| crystal | space group | system | method | remark | result |
|---|---|---|---|---|---|
| monoclinic Y2GeTe4(301) surface | C2/m | - | ML-r²SCAN | - | IP 5.09 eV |
| cubic TiC (titanium carbide) | Fm-3m | (100) face | an ML model of the study of adsorption in HSE06+D4 (starting from r²SCAN's structures) | - | energy change on hydrogen adsorption using the HSE06 hybrid functional with Grimme's D4 dispersion -0.68 eV |
| tetragonal Ca6CoFe(SeO3)8 | I-4 | at 300 K | ML-r²SCAN+U | - | lattice thermal conductivity without isotope scattering 1.24 W/(m·K) |
| scandium monogermanide–c-BN(001) interface | - | - | ML-r²SCAN with HSE06 band edges | this method failed a lab check | n-SBH 3.41 eV |
| monoclinic Hf2ZrS6 | C2/m | V_S^0 center, S-rich | ML-HSE06+D3 | - | ΔEf 3.70 eV |
| monoclinic Ba(BF4)F | P2_1/m | - | ML-r²SCAN | without LO-TO splitting | highest phonon wavenumber at q = 0 (without LO–TO splitting) 1130 cm-1 |
| silica/crystalline Ta3WC4 interface | - | - | ML-r²SCAN | a learned potential made the glass; this method failed a lab check | effective workfunction Φ_eff 4.06 eV |
| cubic GaF3 (gallium fluoride) | I-43d | - | ML-r²SCAN | without LO-TO splitting | highest phonon wavenumber at q = 0 (without LO–TO splitting) 651 cm-1 |
| MgTaO3F | P-1 | Al on Mg's site | ML-HSE | further charges may be stable | (0/+1) CTL above the VBM 5.28 eV |
| orthorhombic La2Al2Sn(010) surface | Cmcm | - | ML-RPBE | - | energy of adsorption of CO (GGA-RPBE) -0.78 eV |
| interface of β-Al0.25In0.5Ga1.25O3 with β-Al1.25In0.25Ga0.5O3 on β-Al1.25In0.25Ga0.5O3(−201) | - | - | an ML model of a dielectric-dependent hybrid with spin–orbit coupling | this method failed a lab check | band offset CBM(second layer) − CBM(first layer) 0.83 eV |
| CuPd(110) coating on tantalum pentoxide (111) | - | - | ML-r²SCAN+rVV10 | this method failed a lab check | work of interfacial separation per unit area 1.06 J/m² |